These calculated values have been blurred a little, so none is exact

monoclinic HfO2, lanthanum on the hafnium site paired with strontium in place of one hafnium atom
functional: approximate HSE06
remark: the host may rearrange around La_Hf–Sr_Hf(0); the host may rearrange around Sr_Hf(0)
E_B (neutral): 0.45 eV

wurtzite GaN (P63mc), nearest-neighbor pair of a V_N vacancy and Ge substituting for Ga
functional: approximate HSE06
energy released by the reaction Ge_Ga(+1) + v_N(+1) → Ge_Ga–v_N(+2): -0.62 eV

monoclinic ZrO2, nitrogen replacing an oxygen atom beside substitutional carbon on the oxygen sublattice
functional: approximate HSE06
remark: a level of C_O–N_O may be missing
binding energy (positive if they attract) (C_O(+3) + N_O(-1) → C_O–N_O(+2)): 2.48 eV

4H-SiC (P63mc), H_i-H_i complex
functional: approximate HSE06
complex binding energy, H_i(-1) + H_i(+1) → H_i–H_i(0): 1.82 eV

wurtzite AlN (P63mc), substitutional Ge on the Al sublattice paired with Zr at an Al site
functional: approximate HSE06
remark: the host may rearrange around Ge_Al–Zr_Al(-2)
binding energy with the Fermi level at the conduction band's bottom: 1.18 eV

HfZrO4 (Pc), 1NN complex of C at a site normally held by O with Sc occupying one Hf site, an ordered alloy
functional: approximate HSE06
defect-pair binding energy for C_O(+2) + Sc_Hf(-1) → C_O–Sc_Hf(+1): 0.54 eV

diamond cubic Si (Fd-3m), nearest-neighbour pair of a single Fe interstitial and one Al atom in place of a host Si atom
functional: approximate HSE06
binding energy (positive if they attract) (Al_Si(-1) + Fe_i(+1) + h⁺ → Al_Si–Fe_i(+1)): 0.73 eV

α-quartz SiO2 (P3221), nearest-neighbor pair of a F atom at an interstitial site and a N atom occupying an O site
functional: approximate HSE06
remark: N_O–F_i can rearrange into a lower defect; F_i can rearrange into a lower defect
reaction energy gain for N_O(+1) + F_i(0) → N_O–F_i(+1): 3.38 eV